Rough figures, taken from calculations and perturbed at random

The H_{i}–C_{O} pair in baddeleyite-type hafnia was studied in approximate DFT-HSE06, where its transition level above valence band (+3/+1) equals 2.76 eV. Within approximate DFT-HSE06, the V_{N}–O_{N} pair in gallium nitride is found to have a binding energy (positive if they attract) (O_N(+1) + v_N(+3) → O_N–v_N(+4)) of -1.83 eV. Within approximate DFT-HSE06, the La_{Hf}–C_{O} pair in HZO in Pc, No. 7 (ordered arrangement of the alloy atoms) is found to have a binding energy (positive if they attract) (C_O(0) + La_Hf(-1) → C_O–La_Hf(-1)) of 0.34 eV. Within approximate DFT-r2SCAN, interstitial tin (Sn_{i}) diffusion in 3C-silicon carbide in F-43m, No. 216 (+4 charge state) is found to have a migration barrier (in all three dimensions) of 4.71 eV.